Rough figures, taken from calculations and perturbed at random

At the approximate HSE level, a complex of a substitutional oxygen impurity at the carbon site and a vacant silicon site in 3C-SiC shows an acceptor level (0/1−) above Ev of 2.34 eV.

According to approximate HSE, a complex of a substitutional germanium impurity at the aluminum site and a vacant oxygen site in alpha-Al₂O₃ (R3̄c, No. 167) (remark: Ge_Al–v_O can rearrange into a lower defect) has a donor level (1+/0) above Ev of 5.42 eV.

According to approximate HSE, a complex of a substitutional carbon impurity at the gallium site and a vacant gallium site in hexagonal GaN has a pairing energy for (C_Ga–Va_Ga)[1+] formed from C_Ga[1+] + Va_Ga[0] (positive = bound) of 1.53 eV.

At the approximate HSE level, Ga on Zr's site next to Sc on Zr's site in monoclinic ZrO2 (P21/c) shows a pairing energy for (Ga_Zr–Sc_Zr)[2−] formed from Ga_Zr[1−] + Sc_Zr[1−] (positive = bound) of 0.03 eV.

According to approximate HSE, a complex of a substitutional selenium impurity at the arsenic site and a substitutional tin impurity at the gallium site in ZB GaAs has a pairing energy for (Se_As–Sn_Ga)[2+] formed from Se_As[1+] + Sn_Ga[1+] (positive = bound) of -0.65 eV.

According to approximate HSE, a complex of a substitutional nitrogen impurity at the oxygen site and a vacant oxygen site in monoclinic HfO₂ (P2₁/c, No. 14) (remark: the host may rearrange around N_O–v_O(+7); N_O–v_O(+7) may not be converged; N_O–v_O(+6) may not be converged) has a transition level (7+/6+) above Ev of 0.02 eV.

At the approximate HSE level, Al on Si's site next to Zn on Si's site in diamond cubic Si (Fd-3m) shows a pairing energy for neutral defects (positive = bound) of 1.6 eV.

According to approximate HSE, a complex of a substitutional aluminum impurity at the silicon site and a substitutional tin impurity at the silicon site in quartz (SiO₂) (P3₂21, No. 154) has a pairing energy for EF at the VBM (positive = bound) of 0.11 eV.

According to approximate HSE, Ge on C's site next to S on C's site in C (Fd-3m) has an acceptor level (0/1−) above Ev of 5.29 eV.